## hexagonal Y4InC2Bi (P-6m2, no. 187)
ML-r²SCAN results
plasma energy: 4.10 eV

## V3Sb20Mo5Pd2 (P21/m)
ML-r²SCAN results
plasma energy: 1.39 eV

## La3PO2 (Fddd)
ML-r²SCAN results
plasma energy: 2.98 eV

## tetragonal MnNi2In4 (P4/mmm, no. 123)
ML-r²SCAN results
plasma energy: 4.67 eV